Rough figures, taken from calculations and perturbed at random

{"formula": "zinc-blende CdTe", "sg": "F-43m", "case": "1NN complex of the As_Te substitutional defect with one P atom in place of a host Te atom", "xc": "approximate HSE06", "remark": "the host may rearrange around As_Te(+1); the host may rearrange around P_Te(+1)", "fixed-charge binding energy (q = +2) [eV]": 1.24}
{"formula": "fluorite CaF2", "case": "nearest-neighbour pair of one F atom in an interstitial position and a vacant Ca site", "xc": "approximate HSE06", "remark": "v_Ca–F_i(-3) may not be converged", "ε(-2/-3) above the valence band maximum [eV]": 3.8}
{"formula": "diamond cubic Si", "sg": "Fd-3m", "case": "B_Si-Sn_Si pair", "xc": "approximate HSE06", "binding energy (positive if they attract) (between neutral defects) [eV]": 0.2}
{"formula": "bixbyite Y2O3", "case": "H_i defect and one Ge atom in place of a host Y atom on neighbouring sites", "xc": "approximate HSE06", "fixed-charge binding energy for Ge_Y(+1) + H_i(-1) → Ge_Y–H_i(0) [eV]": 0.91}
{"formula": "hafnon, HfSiO4", "case": "lanthanum replacing a hafnium atom paired with a silicon atom occupying a hafnium site", "xc": "approximate HSE06", "location of ε(-2/-3) above the valence band edge [eV]": 6.07}
{"formula": "crystalline InGaZnO4, with Ga and Zn ordered in rows", "case": "Mg on Zn's site next to Zn on Ga's site", "xc": "approximate HSE06", "neutral-state association energy [eV]": 0.07}
{"formula": "ZnTe", "sg": "F-43m", "case": "N-on-Te substitution and a vacant Zn site side by side", "xc": "approximate HSE06", "remark": "N_Te–v_Zn(+2) can rearrange into a lower defect; the host may rearrange around N_Te–v_Zn(+2); N_Te–v_Zn(+1) can rearrange into a lower defect; the host may rearrange around N_Te–v_Zn(+1); N_Te–v_Zn can rearrange into a lower defect", "transition level above valence band (+2/+1) [eV]": 0.27}
{"formula": "monoclinic HfO2", "case": "one F atom in place of a host O atom adjacent to a single O vacancy", "xc": "approximate HSE06", "transition level above valence band (-1/-2) [eV]": 5.72}
{"formula": "wurtzite ZnO", "case": "Cl on O's site next to Ga on Zn's site", "xc": "approximate HSE06", "Fermi-level-dependent binding energy at the valence band's top [eV]": -0.74}
{"formula": "Sc2O3", "case": "interstitial Cl carrying total charge +1, bixbyite", "xc": "approximate HSE06", "diffusion barrier (in all three dimensions) [eV]": 2.04}
{"formula": "La2O3", "sg": "P-3m1", "case": "Cl_i carrying total charge -1, hexagonal", "xc": "approximate r2SCAN", "remark": "In r2SCAN a form with the displaced host atom further from the guest, or the host further rearranged, lies up to 0.4 eV below the lowest compact form", "diffusion barrier (within the (0 0 1) plane) [eV]": 0.99}
{"formula": "θ-Al2O3", "case": "vacancy of O next to a vacancy of O", "xc": "approximate HSE06", "remark": "v_O–v_O(+4) has rearranged away from the named sites; v_O–v_O(+4) may not be converged", "thermodynamic charge transition level (+4/+2) from the valence band [eV]": 3.64}